Approximate values from a learned model (not calculations)

1. Ga₂As₂HBr (space group R3m): ML-r²SCAN estimated bandgap energy 1.41 eV
2. MoV₂CrO₆ (space group R3), Va_O migration, ion charge: -2, path: the easiest: ML-HSE06 on a learned potential's paths migration energy barrier 1.14 eV
3. CdRb₂PH (space group P2₁/m): ML-r2SCAN+rVV10 effective mass of electrons 0.36 m0
4. Hf2ZrO6 (space group P42/mnm): ML-r2SCAN0 ε_∞ 3.89
5. Cs2Pu2O7 (space group C2/m): ML-r2SCAN+U estimated bandgap energy 1.11 eV
6. LuAgSiSe₄ (space group I-43m): ML-r2SCAN+rVV10 effective mass of electrons 0.64 m0
7. Ir₄Pd₄Sr(310) surface (space group I4/m): ML-r²SCAN work function 4.31 eV
8. Pd₃Ta(103) surface (space group Immm): ML-r²SCAN work function 4.69 eV
9. CdCu₂GeSeS₃ (space group Cm), N on the Se site: ML-r2SCAN with HSE06 band edges (remark: further charges may be stable) (−1/0) CTL above the VBM 0.26 eV
10. Cu₂YSi₂ (space group I4/mmm): ML-r2SCAN+rVV10 E_f -0.64 eV/atom
11. monoclinic Cu₂GeSe₃(010) contacted by monoclinic CuAl(11-2): ML-r2SCAN+rVV10 with HSE06 band edges (remark: this method failed a lab check) Φ_Bn -0.01 eV
12. TiSeO₄F(001) surface (space group P-1), from the bulk band edges: ML-HSE ionization energy 8.99 eV
13. Sc₄PS₃(10-10) surface (space group P-3m1): ML-RPBE DFT-RPBE adsorption energy E_ads of H -0.65 eV
14. PuBaS₃ (space group Pnma): ML-r2SCAN and r2SCAN+rVV10 static dielectric constant 20.4
15. amorphous Al58Si25Ta17 oxide: an ML model of a learned potential dens. 3.67 g/cm^3
16. Hg in Ag at 800 K: ML-r²SCAN intergranular segregation free energy -0.13 eV